Calculated results with some random noise added

Calculations on substitutional phosphorus on the indium sublattice in zinc-blende InP with approximate HSE06 yield a thermodynamic +2/+1 level above the valence band of 0.65 eV.

With approximate HSE06, we obtain for a boron atom occupying a gallium site next to interstitial hydrogen in zinc-blende GaAs a thermodynamic +1/0 level above the valence band of 0.69 eV.

With approximate HSE06, we obtain for a nearest-neighbor pair of substitutional N on the O sublattice and a Fe_Ga substitution in β-Ga2O3 a 0/-1 ionization level above the VBM of 1.94 eV.

With approximate HSE06, we obtain for Ba on Hf's site next to a vacancy of O in monoclinic HfO2 (remark: at or just beyond a band edge in HSE06) a ε(-3/-4) − E_V of 6.06 eV.

Calculations on substitutional Cd on the Ga site paired with Mn on the Ga sublattice at nearest-neighbour distance in wurtzite GaN with approximate HSE06 yield a +1/0 charge-state transition energy above the VBM of 0.94 eV.

Calculations on interstitial oxygen in low quartz (SiO2) with approximate HSE06 yield a 0/-1 thermodynamic level (from VBM) of 3.57 eV.

Calculations on Ca on the Al sublattice and Zn substituting for Al side by side in wurtzite AlN (P63mc) with approximate HSE06 yield a +1/0 level relative to the VBM of 0.5 eV.

With approximate HSE06, we obtain for substitutional C on the O site and Y at a site normally held by Hf on neighbouring sites in Hf0.5Zr0.5O2 in hafnia's polar orthorhombic form, with Hf and Zr in alternate (001) planes (remark: the host may rearrange around C_O–Y_Hf(+5); C_O–Y_Hf(+5) may not be converged; the host may rearrange around C_O–Y_Hf(+3)) a transition level above valence band (+5/+3) of 2.7 eV.

Calculations on C on the B site in hexagonal BN with approximate HSE06 yield a ε(+1/0) − E_V of 3.87 eV.

Calculations on a H_i interstitial in diamond (C) with approximate HSE06 yield a position of the +1/0 level above the VBM of 1.92 eV.

With approximate HSE06, we obtain for the Si vacancy directly beside one Al atom in place of a host Si atom in 4H-SiC (remark: Al_Si–v_Si can rearrange into a lower defect) a transition level above valence band (-2/-3) of 2.58 eV.

Calculations on a vacant oxygen site next to a V_O vacancy in bixbyite Y2O3 with approximate HSE06 yield a ε(+1/0) above the valence band maximum of 4.35 eV.

Calculations on a H_i interstitial beside Ti in place of one Al atom in corundum (Al2O3) with approximate HSE06 yield a -1/-2 charge-state transition energy above the VBM of 7 eV.

With approximate HSE06, we obtain for a complex of C replacing a N atom and substitutional O on the N sublattice in β-Si3N4 (remark: C_N–O_N(-1) has rearranged away from the named sites; the host may rearrange around C_N–O_N(-1)) a transition level above valence band (0/-1) of 4.44 eV.

Calculations on Ga on Zr's site next to interstitial F in monoclinic ZrO2 with approximate HSE06 (remark: Ga_Zr–F_i(+1) can rearrange into a lower defect; a lower state of Ga_Zr–F_i(+1) may be missing) yield a thermodynamic +1/0 level above the valence band of 0.77 eV.

With approximate HSE06, we obtain for the 1NN complex of the Re-on-W substitution with substitutional C on the S site in 2H-WS2 (P63/mmc) (remark: at or just beyond a band edge in HSE06) a position of the +1/0 level above the VBM of -0.27 eV.

Calculations on N on O's site next to N on O's site in crystalline InGaZnO4, with Ga and Zn ordered in rows with approximate HSE06 yield a transition level above valence band (-1/-2) of 2.39 eV.

With approximate HSE06, we obtain for an interstitial O atom in the first coordination shell of Y at a site normally held by La in A-La2O3 a thermodynamic +2/0 level above the valence band of 1.43 eV.

Calculations on the nearest-neighbour pair of the N-on-O substitution and a single Al atom replacing Si in ZrSiO4 (I41/amd) with approximate HSE06 (remark: Al_Si–N_O(+6) has rearranged away from the named sites; Al_Si–N_O(+6) may not be converged; Al_Si–N_O(+4) has rearranged away from the named sites) yield a transition level above valence band (+6/+4) of 1 eV.

Calculations on a complex of substitutional Cl on the Se site and an interstitial H atom at nearest-neighbour separation in 2H-WSe2 with approximate HSE06 yield a +2/+1 thermodynamic level (from VBM) of 0.18 eV.

Calculations on the O monovacancy directly beside F substituting for O in orthorhombic Si2N2O with approximate HSE06 yield a +3/+1 ionization level above the VBM of 0.82 eV.

Calculations on the Cu_Zn-In_Zn complex in wurtzite ZnO (P63mc) with approximate HSE06 yield a ε(+1/0) above the valence band maximum of 2.52 eV.

Calculations on P occupying one Ge site with substitutional P on the Ge site as its nearest neighbour in germanium with approximate HSE06 yield a thermodynamic +2/+1 level above the valence band of 0.07 eV.

Calculations on the O vacancy and N substituting for O side by side in rhombohedral perovskite LaAlO3 with approximate HSE06 (remark: N_O–v_O(+6) may not be converged; N_O–v_O(+5) may not be converged) yield a +6/+5 level, VBM-referenced of 0.47 eV.